CaNbTe (I4/mmm)
functional: ML-r²SCAN+rVV10
longitudinal sound speed: 4.33 km/s

ScNb₂Ga (P4/mmm)
functional: ML-r2SCAN
reflectance (650 nm): 59.7 %

Ba₂Ni₄MnSb₃ (P4̄m2)
functional: ML-r2SCAN
states at Fermi level: 0.570 per eV per atom

K₂TiF₆ (dipotassium hexafluorotitanate) (P6₃mc)
functional: ML-r2SCAN
ionic permittivity: 5.0

AgVF₆ (R3̄)
functional: ML-r²SCAN shifted to the HSE06 gap
direct absorption at 589 nm: 2.1 per μm

orthorhombic PtGe(101) grown on cubic YPt₃(111)
functional: ML-r²SCAN+rVV10
contact potential: 0.54 eV

GeAsO4 (Pmmn)
functional: ML-r2SCAN
predicted least direct gap: 3.43 eV

SrSn₃O₅ (Cmcm)
functional: ML-r²SCAN+U and HSE06
reflectance below the gap: 0.148

MnH₃C₂O₂Br₂ (R3̄m)
functional: ML-r²SCAN+rVV10 and HSE06
birefringence: 0.095

RbCs₂TlBr₆ (R3)
functional: ML-r²SCAN+rVV10 shifted to the HSE06 gap
refractive index at long wavelengths: 1.80

Cu₃Bi₃SbSe₉ (Immm)
functional: ML-r2SCAN
elastic constant (C44): 18.2 GPa

K2PbMnF6 (Fm-3m)
functional: ML-r²SCAN + SOC
valence spin splitting: 0.00 meV

EuY₂O₄Cl (P4/mmm)
functional: ML-r2SCAN
universal anisotropy index: 2.24

La2Si2O7 (P21/c)
functional: ML-r²SCAN+U shifted to the HSE06 gap
refractive index at long wavelengths: 1.75

Mg₂TiNb₄NiP₄ (Pmn2₁)
functional: ML-r2SCAN
states at the Fermi level: 0.332 per eV per atom

Ta3N2Cr (Cmmm)
functional: ML-r2SCAN
spin polarisation at Fermi level: -7 %